Rough figures, taken from calculations and perturbed at random.

Using approximate r2SCAN, we find that the Gibbs free energy of grain boundary segregation for Cu dissolved in Ag at 700 K is about -0.11 eV.
The binding energy Eb (positive if bound) for (Hf_La-O_i)^2+ formed from Hf_La^1+ + O_i^1+ that approximate HSE06 assigns to a native O interstitial neighboring substitutional Hf on the La site in hexagonal lanthanum(III) oxide is about 0.23 eV.
System: AlAs0.4375Sb0.5625/Al0.375Ga0.625As0.4375Sb0.5625 on InP(001); functional: approximate HSE06 with spin–orbit coupling; ΔEv (AlAs0.4375Sb0.5625 relative to Al0.375Ga0.625As0.4375Sb0.5625): about -0.38 eV.
For the Ge/Si0.25Ge0.75(001) heterojunction with Cu incorporated interstitially at the interface (areal density 1.59 × 10¹⁴ cm⁻²) (remark: another sort of site lies lower; the alloy is an ordered stand-in), the energy difference ΔE for Ge-site substitution in the first Ge atomic layer, measured from the main interface site at the approximate r2SCAN level of theory is about -0.47 eV.
Result for Cd2SeTe(001) covered by YAu (remark: this method failed its lab check), approximate r²SCAN with HSE06 band edges level, Ec − EF at the interface: about -0.02 eV.
Result for S in place of Ge or Si at the interface of Si0.75Ge0.25 on Si(110) (1.19×10¹⁴ per cm²) (remark: the alloy is an ordered stand-in), approximate r2SCAN level, segregation energy E_seg from the Si0.75Ge0.25 interior: 0.04 eV.
Approximate r²SCAN+rVV10 with HSE06 band edges ΔEv (WSe2 relative to CaFI) for CaFI on WSe2 (remark: this method failed a lab check: barrier for holes): about 2.27 eV.
For the ΔEv (MoTeSe relative to YOI) of the 2D heterostructure YOI/MoTeSe (remark: this method failed a lab check: barrier for holes), approximate r²SCAN+rVV10 with HSE06 band edges yields 0.91 eV.
Result for Mg migration by the interstitial mechanism in AlN (P63mc, wurtzite, charge +2), approximate HSE06 level, Em in the (0 0 1) plane: 1.59 eV.
In approximate HSE06, the (2+/1+) level's depth below the conduction band minimum associated with an O vacancy defect neighboring substitutional Al on the Ti site in rutile (titania) (remark: sensitive to the host's soft mode) is about 2.84 eV.
For Pt dissolved in Ag at 450 K, the approximate r2SCAN E_seg,min is about -0.1 eV.
We consider vanadium hopping between interstitial positions in rutile germanium oxide (P4_2/mnm, #136, doubly positive, unpaired electrons: 3), for which the approximate r2SCAN Em along [0 0 1] is about 2.00 eV.
With approximate HSE06, the (1-/2-) level relative to the valence band maximum for substitutional Al on the Sn site neighboring substitutional Al on the Sn site in rutile stannic oxide (P4_2/mnm, #136) is 1.9 eV.
For the Em in the (1 0 0) plane for Li hopping between interstitial positions in monoclinic hafnium dioxide (P2_1/c, #14, singly positive), the approximate r2SCAN value is 1.12 eV.
The 3D migration barrier obtained with approximate r2SCAN for diffusion of P-site Se via P vacancies in zinc-blende indium(III) phosphide (F-43m, #216, net charge 0) is 2.56 eV.
